Estimates, from a fitted model

For each compound: ML-estimated E_g [electron volts]; ML-estimated atomic volume Ω [Å³]; ML-estimated melting point [kelvin]; ML-estimated Young's modulus [GPa]
MgFBiS2: 1.30 19.6 1203 79
RbCo2AgSe4: 0.59 24 1032 40.7
SnS0.7O0.3: 1.18 23 1041 49.5
Lu5O2NS4: 2.80 18.0 2033 135
Al1.85Ga0.15O3: 8.16 8.8 2030 376
Ba3In1.92Ga0.08P4: 1.28 30 1454 62
BaAu(BrO3)5: 2.71 16.6 563 29.1
Bi13S17Cl2.9Br0.1: 1.19 25 1022 48.6